Neural-network predictions for possibly hypothetical materials

ML-DFT-r2SCAN run on Ag2HgGeTeS3 (space group Cm) finished: bulk modulus = 48.9 GPa
ML-DFT-r2SCAN run on Ti5NSb3 (space group P63/mcm) finished: plasma frequency = 2.19 eV
ML-r²SCAN+rVV10 run on Sc2TaS5 (space group C2/m) finished: predicted band gap = 0.00 eV
ML-DFT-r2SCAN run on Y2Hf4Pb3Sb3 (space group P3m1), (01-12)-oriented surface finished: adsorption energy of H by r2SCAN = -0.94 eV